Properties predicted by machine learning for real and hypothetical materials:

Q: What does ML-HSE06 give for H at an interstitial site in Li2O2 (lithium peroxide) (P63/mmc) (remark: further charges may be stable)?
A: The (0/−) level relative to the valence band maximum is 1.19 eV.

Task: estimate the ML-r2SCAN result for melt-quenched amorphous Si47Zr26Ni17Nb10 (remark: a learned potential made the glass; the modulus is about 15% above a fully relaxed glass's).
Answer: Young's modulus 157 GPa

Task: estimate the ML-r2SCAN result for Hf3Ba4O10 (I4/mmm).
Answer: ε∞ 4.19

Q: What does ML-r2SCAN give for Zn3Ca3Se2O12 (Ia-3d) (temp. 300 K)?
A: The lattice thermal conductivity without isotope scattering is 6.4 W/(m K).